Compound; Functional; Result
defect chalcopyrite ZnIn2Te4(100)/tetragonal Th2N2Te(103) heterostructure; ML-r2SCAN+rVV10 with HSE06 band edges; valence band step from Th2N2Te to ZnIn2Te4 -0.66 eV
orthorhombic PtF4(100)/tetragonal AlInAs2(001) [zincblende (100)] heterostructure; ML-r2SCAN+rVV10 with HSE06 band edges; valence band step from AlInAs2 to PtF4 -1.66 eV
rhombohedral FeBO3(10-11)/cubic ScNiSb(110) heterostructure, coincidence cell 2; ML-r2SCAN+rVV10 with HSE06 band edges; valence band step from ScNiSb to FeBO3 -3.00 eV
P-1 HfZrO4(101) [baddeleyite (-101)] on Amm2 BaTiO3(010); ML-r2SCAN+rVV10 with HSE06 band edges; valence band step from BaTiO3 to HfZrO4 0.01 eV
R-3m Ba2NF(0001) on Pnnm FeP2(101); ML-r2SCAN+rVV10 with HSE06 band edges; valence band step from FeP2 to Ba2NF 0.23 eV
monoclinic Y2MoO6(100)/orthorhombic YCuS2(101) heterostructure; ML-r2SCAN+rVV10 with HSE06 band edges; valence band step from YCuS2 to Y2MoO6 -1.80 eV
F-43m AlP(111)A on Fm-3m PbTe(110), fit 2; ML-r2SCAN+rVV10 with HSE06 band edges; valence band step from PbTe to AlP -0.71 eV
cubic ZnSe(110)/rhombohedral Bi2Te2Se(0001) heterostructure; ML-r2SCAN+rVV10 with HSE06 band edges; valence band step from Bi2Te2Se to ZnSe -0.69 eV